Machine-learning estimates, not calculations

fluorite CaF2, single K interstitial as a nearest neighbour of the Cu interstitial by ML-predicted HSE06 (remark: shallow levels aren't counted) -> +4/+3 level below the conduction band minimum 8.83 eV
silicon, Ga on Si's site next to Se on Si's site by ML-HSE06 (remark: shallow levels aren't counted) -> transition level below conduction band (+1/0) 0.17 eV